A fitted model's guesses for materials that may not exist:

| compound | symmetry | method | estimated electronic band gap [eV] |
|---|---|---|---|
| PtTi$_3$Te$_6$ | P$\bar{3}$m1, no. 164 | ML-r2SCAN | 0.00 |
| PdTa4Se8 | C2/m | ML-r2SCAN | 0.00 |
| orthorhombic Ti5Al5ZnInNi12 | Immm, no. 71 | ML-r2SCAN | 0.00 |
| Zr$_4$C$_3$N | Pm$\bar{3}$m, no. 221 | ML-r2SCAN | 0.00 |
| Yb$_2$Cu$_{21}$Zn$_6$ | P$\bar{3}$1m, no. 162 | ML-r2SCAN | 0.00 |
| Ca$_4$TiSn$_3$N$_8$ | P$\bar{1}$, no. 2 | ML-r2SCAN | 2.09 |
| In$_2$AlMoO$_6$ | R3, no. 146 | ML-r2SCAN+U | 1.70 |
| BiGaO3 | Pca21 | ML-rev-vdW-DF2 | 2.46 |